Surrogate-model predictions

| Formula | Theory | Remark | Result |
|---|---|---|---|
| Pnma Pd3B(010) on P-3m1 BaMg2Bi2(0001) | surrogate r²SCAN+rVV10 | this method failed a lab check: work of separation | ideal work of separation (W_sep) 2.14 J m⁻² |
| Mg(10-10)/Ti(10-10) | surrogate r²SCAN+rVV10 | - | ideal work of separation (W_sep) 2.36 J m⁻² |
| P42/mnm MoO2(100) on Pm-3n V3Sb(110) | surrogate r²SCAN+rVV10 | - | ideal work of separation (W_sep) 4.12 J m⁻² |
| IrSi(101)/Nb(100) | surrogate r²SCAN+rVV10 | - | ideal work of separation (W_sep) 4.4 J m⁻² |
| Ir(111)/YGe3(010) | surrogate r²SCAN+rVV10 | - | ideal work of separation (W_sep) 4.16 J m⁻² |
| Ta4AlC3(0001)/Ti(0001) | surrogate r²SCAN+rVV10 | - | ideal work of separation (W_sep) 4.92 J m⁻² |
| film of Sr(111) on LaPO4(010) | surrogate r²SCAN+rVV10 | this method failed a lab check: a work of adhesion's change between two substrates | separation work 0.59 J m⁻² |
| cubic C(111)/NaMgAs(001) | surrogate r²SCAN+rVV10 | - | ideal work of separation (W_sep) 0.77 J m⁻² |